These calculated values have been blurred a little, so none is exact

Ta on Hf's site next to interstitial N in monoclinic HfO2 in P21/c was studied in approximate HSE06 (remark: Ta_Hf–N_i can rearrange into a lower defect), where its transition level above valence band (+4/+3) equals 1.33 eV.
Within approximate HSE06, the vacancy–hafnium complex (Vac_O–Hf_Zr) in baddeleyite (ZrO₂) is found to have a transition level above valence band (+2/+1) of 3.93 eV.
Within approximate HSE06, the oxygen–hafnium complex (Oᵢ–Hf_Y) in cubic Y₂O₃ in Ia3̄ is found to have a transition level above valence band (-1/-2) of 5.3 eV.
The oxygen–phosphorus complex (Oᵢ–P_Si) in quartz (SiO₂) in P3₂21 was studied in approximate HSE06, where its transition level above valence band (+1/0) equals 2.05 eV.
The nitrogen–magnesium complex (N_O–Mg_Sc) in cubic Sc₂O₃ in Ia3̄ was studied in approximate HSE06 (remark: Mg_Sc–N_O(+4) can rearrange into a lower defect; the host may rearrange around Mg_Sc–N_O(+4)), where its transition level above valence band (+4/+3) equals 0.35 eV.
The oxygen–magnesium complex (O_N–Mg_Al) in AlN was studied in approximate HSE06, where its transition level above valence band (+1/0) equals 0.38 eV.
The carbon–phosphorus complex (Cᵢ–P_Si) in 4H-SiC was studied in approximate HSE06, where its transition level above valence band (+1/0) equals 1.58 eV.
P on Si's site next to interstitial H in beta-Si3N4 in P63/m was studied in approximate HSE06, where its transition level above valence band (+2/0) equals 2.48 eV.
Within approximate HSE06, La on Hf's site next to a vacancy of O in HfZrO4 in Pc (an ordered alloy) is found to have a transition level above valence band (0/-1) of 4.57 eV.
As vacancy in cubic BAs in F-43m was studied in approximate HSE06 (remark: v_As(+1) can rearrange into a lower defect; v_As(0) can rearrange into a lower defect), where its transition level above valence band (+1/0) equals 0.81 eV.
Within approximate HSE06, Al on Si's site next to La on Hf's site in HfSiO4 in I41/amd (remark: Al_Si–La_Hf can rearrange into a lower defect) is found to have a transition level above valence band (-1/-2) of 1.11 eV.
The vacancy–tin complex (Vac_Ga–Sn_Ga) in GaAs was studied in approximate HSE06 (remark: Sn_Ga–v_Ga can rearrange into a lower defect), where its transition level above valence band (0/-1) equals 0.02 eV.
Within approximate HSE06, substitutional magnesium on the boron site in BN in F4̄3m is found to have a transition level above valence band (+1/0) of 0.13 eV.
Ca on Al's site next to Cl on O's site in alpha-Al2O3 in R-3c was studied in approximate HSE06, where its transition level above valence band (+1/0) equals 0.92 eV.
The zinc–boron complex (Zn_Ga–B_Ga) in GaN was studied in approximate HSE06, where its transition level above valence band (0/-1) equals 1.09 eV.
A substitutional silver atom in Si was studied in approximate HSE06, where its transition level above valence band (-1/-2) equals 0.81 eV.